Surrogate-model predictions

{"compound": "orthorhombic BaPd(010)/scheelite-type CaZnF4(112) junction", "method": "surrogate r²SCAN+rVV10", "remark": "this method failed a lab check: work of separation", "interface separation energy [J/m2]": 0.92}
{"compound": "trigonal CaMg2Sb2(0001)/orthorhombic BaSiO3(001) junction", "method": "surrogate r²SCAN+rVV10", "interface separation energy [J/m2]": 0.83}
{"compound": "hexagonal Ru(0001)/α-Mg3Sb2(10-11) junction", "method": "surrogate r²SCAN+rVV10", "remark": "this method failed a lab check: work of separation", "interface separation energy [J/m2]": 2.17}
{"compound": "cubic Mo3Si(100)/bcc Cr(111) junction", "method": "surrogate r²SCAN+rVV10", "interface separation energy [J/m2]": 4.41}
{"compound": "hexagonal AlB2(10-12)/trigonal BaZnO2(01-12) junction", "method": "surrogate r²SCAN+rVV10", "remark": "this method failed a lab check: work of separation", "interface separation energy [J/m2]": 1.64}
{"compound": "fcc Co(110)/CaFe2O4-type SrY2O4(100) junction", "method": "surrogate r²SCAN+rVV10", "remark": "this method failed a lab check: work of separation", "interface separation energy [J/m2]": 1.09}
{"compound": "Cmcm TlI(111) on Pnnm CaCl2(100)", "method": "surrogate r²SCAN+rVV10", "interface separation energy [J/m2]": 0.24}
{"compound": "Pmmn CuTe(001) on P21/m PbTi3O7(100)", "method": "surrogate r²SCAN+rVV10", "remark": "this method failed a lab check: work of separation", "interface separation energy [J/m2]": 0.26}
{"compound": "cubic BaMoO3(100)/rhombohedral PdCoO2(01-12) junction", "method": "surrogate r²SCAN+rVV10", "interface separation energy [J/m2]": 1.73}
{"compound": "orthorhombic Sr2Nb2O7(010)/cubic CuBr(110) junction", "method": "surrogate r²SCAN+rVV10", "interface separation energy [J/m2]": 0.57}
{"compound": "hexagonal SrAg5(0001)/bcc Na(100) junction", "method": "surrogate r²SCAN+rVV10", "interface separation energy [J/m2]": 1.14}
{"compound": "La(111) on Si-ended W5Si3(110) (W5Si3 structure)", "method": "surrogate r²SCAN+rVV10", "remark": "this method has passed no lab check, and failed one on pairs that react", "work of interfacial separation per unit area [J/m2]": 2.72}
{"compound": "rhombohedral KPrO2(10-14)/rhombohedral LiTaO3(11-20) junction", "method": "surrogate r²SCAN+rVV10", "interface separation energy [J/m2]": 1.06}
{"compound": "pyrochlore Bi2Ru2O7(110)/eulytite-type Bi4Ge3O12(110) junction", "method": "surrogate r²SCAN+rVV10", "remark": "this method failed a lab check: work of separation", "interface separation energy [J/m2]": 1.41}
{"compound": "trigonal CaCd2P2(0001)/cubic Rb2SnCl6(111) junction", "method": "surrogate r²SCAN+rVV10", "interface separation energy [J/m2]": 0.48}
{"compound": "cubic TiW(110) [bcc (110)]/orthorhombic Ag2GeO3(011) junction", "method": "surrogate r²SCAN+rVV10", "remark": "this method failed a lab check: work of separation", "interface separation energy [J/m2]": 4.36}
{"compound": "Ca(001)/wurtzite-type GaN(10−10) interface", "method": "surrogate r²SCAN+rVV10", "remark": "this method failed its lab check", "work of interfacial separation per unit area [J/m2]": 2.01}
{"compound": "tetragonal VNi3(101)/tetragonal MnPd(101) junction", "method": "surrogate r²SCAN+rVV10", "interface separation energy [J/m2]": 4.33}
{"compound": "CuPd(110) on RuO2(110) (rutile structure)", "method": "surrogate r²SCAN+rVV10", "remark": "this method has passed no lab check, and failed one on pairs that react", "work of interfacial separation per unit area [J/m2]": 1.79}
{"compound": "cubic HoTe(100)/tetragonal SnO(001) junction", "method": "surrogate r²SCAN+rVV10", "remark": "this method failed a lab check: work of separation", "interface separation energy [J/m2]": 0.58}
{"compound": "cubic LuNiSb(110)/pyrochlore Lu2Sn2O7(110) junction", "method": "surrogate r²SCAN+rVV10", "interface separation energy [J/m2]": 1.92}
{"compound": "half-Heusler DyNiSb(100)/cubic BaO(100) junction", "method": "surrogate r²SCAN+rVV10", "interface separation energy [J/m2]": 1.21}
{"compound": "W(110)/rock salt-type KCl(001) interface", "method": "surrogate r²SCAN+rVV10", "remark": "this method failed a lab check: a work of adhesion's change between two substrates", "work of interfacial separation per unit area [J/m2]": 0.45}
{"compound": "cubic ZrMo2(110)/γ-Sr2GeSe4(010) junction", "method": "surrogate r²SCAN+rVV10", "remark": "this method failed a lab check: work of separation", "interface separation energy [J/m2]": 1.99}
{"compound": "Fm-3m Co2MnSi(111) on Pbcn W2C(101)", "method": "surrogate r²SCAN+rVV10", "interface separation energy [J/m2]": 4.96}
{"compound": "Pbcn W2C(010) on Cmcm Nb2B3(010)", "method": "surrogate r²SCAN+rVV10", "interface separation energy [J/m2]": 4.79}
{"compound": "hexagonal TaS2(0001)/orthorhombic PdGe(111) junction", "method": "surrogate r²SCAN+rVV10", "interface separation energy [J/m2]": 1.14}
{"compound": "L12 NbIr3(100)/face-centered cubic Ni(111) junction", "method": "surrogate r²SCAN+rVV10", "interface separation energy [J/m2]": 5.34}
{"compound": "hcp Os(0001)/tetragonal Ni2B(110) junction", "method": "surrogate r²SCAN+rVV10", "interface separation energy [J/m2]": 4.81}
{"compound": "perovskite Ti3AlN(100)/hexagonal LaSeF(10-10) junction", "method": "surrogate r²SCAN+rVV10", "remark": "this method failed a lab check: work of separation", "interface separation energy [J/m2]": 0.96}
{"compound": "orthorhombic NiSi(111)/cubic CuI(100) junction", "method": "surrogate r²SCAN+rVV10", "remark": "this method failed a lab check: work of separation", "interface separation energy [J/m2]": 1.15}
{"compound": "cubic SrPd2(100)/hexagonal Ti2AlC(0001) junction", "method": "surrogate r²SCAN+rVV10", "interface separation energy [J/m2]": 3.25}